Machine-learning estimates, not calculations

## orthorhombic hafnia in Pca21, Lu substitutional on Hf neighboring an O interstitial
estimated DFT-HSE06 results
pairing energy (energy released on pairing) for (Lu_{Hf}–O_{i})^{•} formed from Lu_{Hf}′ + O_{i}^{••}: 0.72 eV

## 4H-silicon carbide in P63mc, P substitutional on Si neighboring a K interstitial defect
estimated DFT-HSE06 results
pairing energy (energy released on pairing) for (P_{Si}–K_{i})^{••} formed from P_{Si}^{•} + K_{i}^{•}: -0.48 eV